These calculated values have been blurred a little, so none is exact

Task: estimate the approximate HSE06 result for La interstitial in charge state +3 in GaAs (zinc-blende).
Answer: diffusion barrier (in all three dimensions) 1.41 eV

Task: estimate the approximate HSE06 result for Mg substituting for Al as a nearest neighbour of interstitial Cu in α-Al2O3 (remark: Mg_Al–Cu_i can rearrange into a lower defect).
Answer: association energy for Mg_Al(-1) + Cu_i(+2) → Mg_Al–Cu_i(+1) 1.51 eV

Task: estimate the approximate HSE06 result for Al substituting for Zr paired with a V_O vacancy in HfZrO4 (space group Pc) (an ordered alloy).
Answer: thermodynamic 0/-1 level above the valence band 4.47 eV

Q: What does approximate HSE06 give for indium in place of one gallium atom paired with a silicon atom occupying a gallium site in wurtzite GaN?
A: The binding energy (positive if they attract) (In_Ga(0) + Si_Ga(+1) → In_Ga–Si_Ga(+1)) is 0.38 eV.

Task: estimate the approximate HSE06 result for a nearest-neighbor pair of the Si vacancy and a Hf_Si substitution in α-quartz SiO2 (remark: a lower state of Hf_Si–v_Si(+1) may be missing; Hf_Si–v_Si can rearrange into a lower defect).
Answer: thermodynamic +1/0 level above the valence band 0.95 eV

Q: What does approximate HSE06 give for the Ba_Hf substitutional defect paired with one La atom in place of a host Hf atom at nearest-neighbour distance in monoclinic HfO2 (remark: the host may rearrange around Ba_Hf–La_Hf(0); the host may rearrange around Ba_Hf(0))?
A: The association energy for Ba_Hf(0) + La_Hf(0) → Ba_Hf–La_Hf(0) is 0.32 eV.

Task: estimate the approximate HSE06 result for Ca on Al's site next to Zr on Al's site in wurtzite AlN.
Answer: binding energy of the complex formed via Ca_Al(-1) + Zr_Al(+1) → Ca_Al–Zr_Al(0) 0.44 eV

Task: estimate the approximate HSE06 result for the Ta_Mo-V_Mo pair in bulk 2H-MoS2 (remark: Ta_Mo–v_Mo(-3) may not be converged).
Answer: binding energy (attraction positive) for Ta_Mo(-1) + v_Mo(-2) → Ta_Mo–v_Mo(-3) -0.73 eV

Q: What does approximate HSE06 give for N on O's site next to N on O's site in monoclinic ZrO2 (space group P21/c)?
A: The ε(+3/+2) − E_V is 1.58 eV.

Task: estimate the approximate HSE06 result for Mg on Si's site next to Si on N's site in beta-Si3N4.
Answer: defect-pair binding energy for Mg_Si(0) + Si_N(+1) → Mg_Si–Si_N(+1) 5.57 eV

Task: estimate the approximate HSE06 result for a vacancy left by a missing Ge atom with a single Sb atom replacing Ge as its nearest neighbour in germanium.
Answer: binding energy at E_F = mid-gap 1.52 eV

Task: estimate the approximate HSE06 result for the nearest-neighbour pair of F occupying one C site and Ge substituting for Si in 4H-SiC (space group P63mc).
Answer: neutral complex dissociation energy 0.68 eV

Task: estimate the approximate HSE06 result for the Li_Ga-Zr_Ga pair in β-Ga2O3.
Answer: transition level above valence band (+2/+1) 0.98 eV

Task: estimate the approximate r2SCAN result for Bi substituting Si and migrating via a Si vacancy with charge +1 in Si (diamond-cubic) (remark: r2SCAN's barrier changed by -0.30 eV from the smaller supercell to the larger, so it may not be converged in the cell's size; In r2SCAN, at the lowest form, the triplet lies only +0.11 eV from the closed shell before it relaxes, and it has a path only in the smaller cell).
Answer: diffusion barrier (in all three dimensions) 1.55 eV

Task: estimate the approximate HSE06 result for Hf on In's site next to a vacancy of In in c-In2O3 (remark: the host may rearrange around Hf_In–v_In(+1)).
Answer: complex binding energy, Hf_In(+1) + v_In(0) → Hf_In–v_In(+1) 0.43 eV

Q: What does approximate HSE06 give for a nearest-neighbor pair of a Ge vacancy and B at a Si site in SiGe, ordered as zinc blende (the real alloy is random) (remark: B_Si–v_Ge(-1) can rearrange into a lower defect; B_Si–v_Ge(-2) can rearrange into a lower defect)?
A: The position of the -1/-2 level above the VBM is 0.72 eV.